Estimates, from a fitted model

# ML-estimated bandgap [eV]
Ce0.02La0.98P | 0.45
BaAlGaSe4 | 3.29
Sr3S4 | 2.61
ZnSiGaN3 [P63mc] | 4.01
TaAgWO6 | 3.26
Ga13Ag3Te15Se6 | 1.32
RbFe0.94Sn0.06I3 | 2.07
TaCu2.9Tl0.1Se4 | 2.33
Al6SbAs5 | 1.80
K2Sc2In6Sn3S19 | 1.96
K2MnH9 | 3.54
Ga3B2Pb2I3O17 | 3.76
Ca2HfZnIn2S8 | 2.69
Ca7H12Br2 | 4.03
CuIn0.94Ga0.06Se2 | 1.04
Ca0.04Eu0.96Mg2Bi2 | 0.28